Output of a DFT surrogate for materials that may not exist.

## AgHgCl$_4$ (space group P2$_1$/c), 300 K
ML-r2SCAN+rVV10 results
lattice contribution to thermal conductivity in the isotopically pure limit: 0.66 W/m·K

## PtWO$_4$ (space group Imma), temperature: 300
ML-r²SCAN results
r2SCAN-BTE orientationally averaged lattice thermal conductivity at room temperature in the isotopically pure limit: 13.7 W/m·K